V(110)/CaWO₄(001) (scheelite structure) | ML-r2SCAN+rVV10 with HSE06 band edges | Φ_Bn: 1.13 eV
Ba(110) on SnO2(110) (rutile structure) | ML-r2SCAN+rVV10 with HSE06 band edges | Φ_Bn: -0.73 eV
Bi(0001) on LaScO3(100) (orthorhombic perovskite structure) | ML-r2SCAN+rVV10 with HSE06 band edges | Φ_Bn: 2.97 eV
Pd(001)/BiOCl(001) (matlockite structure) | ML-r2SCAN+rVV10 with HSE06 band edges | Φ_Bn: 0.13 eV
TiAl(101)/LaGaO₃(010) (orthorhombic perovskite structure) | ML-r2SCAN+rVV10 with HSE06 band edges | Φ_Bn: 1.86 eV
Pt(001)/SiO₂(111) (α-cristobalite structure) | ML-r2SCAN+rVV10 with HSE06 band edges | Φ_Bn: 5.37 eV
Pd(001) on Ca-ended CaSnO3(010) (orthorhombic perovskite structure) | ML-r2SCAN+rVV10 with HSE06 band edges | Φ_Bn: 1.17 eV
In(101)/SrO-terminated SrTiO₃(001) (cubic perovskite structure) | ML-r2SCAN+rVV10 with HSE06 band edges | Φ_Bn: 0.54 eV